Machine-learning estimates, not calculations

* tetragonal Ti4O5(101) deposited on fcc Au(111): ML-predicted r²SCAN+rVV10 work of separation (WoS) 2.96 J/m2
* P6/mmm TaB2(10-12) on Pmmn CuTe(001): ML-predicted r²SCAN+rVV10 work of separation (WoS) 1.5 J/m2
* P63mc CdSe(11-20) on Fm-3m LiH(100): ML-predicted r²SCAN+rVV10 work of separation (WoS) 0.29 J/m2
* tetragonal Ni3P(101) deposited on corundum-type Mg4Nb2O9(0001): ML-predicted r²SCAN+rVV10 (remark: this method failed a lab check: work of separation) work of separation (WoS) 1.12 J/m2
* cubic GaAs(100) deposited on cubic GaP(100): ML-predicted r²SCAN+rVV10 work of separation (WoS) 2.63 J/m2
* cubic RbCaF3(110) deposited on orthorhombic CaTiO3(001): ML-predicted r²SCAN+rVV10 work of separation (WoS) 1.02 J/m2
* P4/nmm AgLaOS(001) on R-3m CsICl2(12-32): ML-predicted r²SCAN+rVV10 work of separation (WoS) 0.79 J/m2
* orthorhombic FeAl3Si2(110) deposited on hexagonal NbSe2(0001): ML-predicted r²SCAN+rVV10 work of separation (WoS) 1.11 J/m2
* TaN(11-20) [P-62m] deposited on cubic NaF(100): ML-predicted r²SCAN+rVV10 (remark: this method failed a lab check: work of separation) work of separation (WoS) 0.27 J/m2
* Pm-3m SrTiO3(100) on Fd-3m Si(111): ML-predicted r²SCAN+rVV10 work of separation (WoS) 1.5 J/m2
* orthorhombic Ag3Sn(001) deposited on cubic ScAl3(111): ML-predicted r²SCAN+rVV10 work of separation (WoS) 1.94 J/m2
* orthorhombic CaSO4(010) deposited on sillenite Bi12SiO20(100): ML-predicted r²SCAN+rVV10 work of separation (WoS) 0.51 J/m2